Rough figures, taken from calculations and perturbed at random

Compound & Symmetry & Case & Functional & Remark & Result \\
\hline
monoclinic HfO2 & P21/c & S_O substitution next to an extra, interstitial nitrogen atom & approximate HSE06 & S_O–N_i(-1) can rearrange into a lower defect; S_O–N_i can rearrange into a lower defect; N_i can rearrange into a lower defect; a level of S_O–N_i may be missing & reaction energy gain for S_O(0) + N_i(-1) → S_O–N_i(-1) -0.35 eV \\
wurtzite AlN & P63mc & missing nitrogen atom & approximate HSE06 & at or just beyond a band edge in HSE06 & -2/-3 thermodynamic level (from VBM) 5.85 eV \\
wurtzite GaN & P63mc & nearest-neighbor pair of a nitrogen interstitial and substitutional indium on the gallium sublattice & approximate HSE06 & - & complex binding energy with E_F at mid-gap -0.16 eV \\
alpha-Al2O3 & - & Ga_Al substitution next to a hydrogen atom at an interstitial site & approximate HSE06 & - & defect-pair binding energy for Ga_Al(0) + H_i(+1) → Ga_Al–H_i(+1) 0.24 eV \\
Hf0.5Zr0.5O2 in hafnia's polar orthorhombic form, with Hf and Zr in alternate (001) planes & - & Ta on Hf's site next to Y on Zr's site & approximate HSE06 & some electrons of Ta_Hf–Y_Zr(-4) may be the host's own; some electrons of Ta_Hf(-3) may be the host's own & binding energy (positive if they attract) (Ta_Hf(-3) + Y_Zr(-1) → Ta_Hf–Y_Zr(-4)) -0.39 eV \\
monoclinic Ga2O3 & - & Ga_i defect paired with C on the O sublattice at nearest-neighbour distance & approximate HSE06 & C_O–Ga_i(+7) may not be converged; C_O–Ga_i(+6) may not be converged & energy of the +7/+6 transition above the valence band top 1.05 eV \\
4H-SiC & - & interstitially diffusing Ar, q = 0 & approximate HSE06 & At the highest saddle the closed shell isn't the lowest electronic state & migration barrier (within the (0 0 1) plane) 2.03 eV \\
InGaZnO4 & P2/m & Ga_Zn-W_In pair, an ordered alloy & approximate HSE06 & Ga_Zn–W_In(+4) may not be converged & ε(+4/+3) above the valence band maximum 1.71 eV \\
monoclinic ZrO2 & P21/c & single H interstitial adjacent to substitutional Mg on the Zr site & approximate HSE06 & - & binding energy (positive if they attract) (Fermi level at mid-gap) 0.91 eV \\
Si & Fd-3m & N on interstitial sites in the +1 charge state, diamond-cubic & approximate r2SCAN & The lowest form's or the saddle's largest moves, in the smaller cell and then in HSE06, add up to over 0.8 Å, so HSE06's value is less sure & hopping barrier for long-range diffusion (along [0 1 1]) 0.89 eV \\
bixbyite Y2O3 & - & F on O's site & approximate HSE06 & - & +1/-1 level, VBM-referenced 4.63 eV \\
hexagonal BN & - & complex of Al occupying one B site and one B atom in place of a host N atom at nearest-neighbour separation & approximate HSE06 & - & thermodynamic +1/0 level above the valence band 1.61 eV \\